Surrogate-model predictions for possibly hypothetical materials

Compound & Symmetry & Theory & E$_{coh}$ with spin-orbit coupling [eV/atom] \\
\hline
Ga$_5$Pt$_3$Zr$_2$ & Cmc2$_1$ & ML-r²SCAN & 4.9 \\